formula & symmetry & system & theory & remark & result \\
\hline
amorphous Ge40Hf21Ti20S19 oxide & - & - & ML-r2SCAN+rVV10 & a learned potential made the glass & formation energy -2.50 eV/atom \\
baddeleyite-type ZrO$_{2}$(−111)/Sb(0001) interface & - & - & ML-r2SCAN+rVV10 & this method failed a lab check & work of separation 0.38 J/m² \\
SrCl$_{2}$ & Fm-3m & - & ML-r2SCAN & - & formation energy -2.85 eV per atom \\
ScVPt$_{2}$Sn$_{2}$(010) & Pmn2$_{1}$ & - & ML-r2SCAN & - & surface energy 1.57 J/m² \\
amorphous Hf86Mg7La7 oxide & - & - & ML-r2SCAN+rVV10 & a learned potential made the glass & density 8.97 g/cm³ \\
Ni$_{3}$B(010) with an Y$_{6}$WO$_{12}$(10-11) overlayer & - & - & ML-r2SCAN+rVV10 & this method failed a lab check & work of separation 2.21 J/m² \\
HfSi(210)/Cu$_{2}$HgSiTe$_{4}$(001) Schottky contact & - & - & ML-r2SCAN+rVV10 with HSE06 band edges & this method failed a lab check & electron barrier 0.24 eV \\
In$_{0.125}$Ga$_{0.875}$As$_{0.8125}$P$_{0.1875}$/Mg$_{0.75}$Hg$_{0.25}$S interface on AlAs$_{0.0625}$P$_{0.9375}$(110) & - & - & ML-HSE06 + spin-orbit coupling & this method failed a lab check & hole barrier from the first layer into the second 1.81 eV \\
C$_{31}$H$_{24}$N$_{9}$O & P1 & - & ML-HSE06 & - & electronic permittivity 3.16 \\
In$_{0.75}$Al$_{0.1875}$Ga$_{0.0625}$As$_{0.75}$Sb$_{0.25}$/In$_{0.625}$Al$_{0.3125}$Ga$_{0.0625}$As interface on InP(001) & - & - & ML-HSE06 + spin-orbit coupling & this method failed a lab check & electron barrier from the first layer into the second 0.09 eV \\
gittinsite (CaZrSi$_{2}$O$_{7}$) & - & calcium-site lanthanum & ML-HSE06 & further charges may be stable & transition level above valence band (+1/0) 5.37 eV \\
La$_{2}$Y$_{2}$Ga$_{14}$BN$_{19}$ & Cm & - & ML-r2SCAN & without LO-TO splitting & highest zone-center phonon 824 cm⁻¹ \\
K4BaB6C4N4 & P-4m2 & (111) surface & ML-r2SCAN+rVV10 & - & surface energy 0.72 J/m² \\
Rb$_{2}$Pb$_{2}$Te$_{3}$(110) & C2/c & - & ML-r2SCAN+rVV10 & - & surface energy 0.27 J/m² \\
PdRhTe & P2$_{1}$/m & - & ML-r2SCAN & - & plasma frequency 4.06 eV \\
CaLa$_{4}$Mo$_{2}$O$_{12}$ & P-1 & neutral oxygen monovacancy, O-rich regime & ML-r2SCAN+U & - & formation energy 4.69 eV \\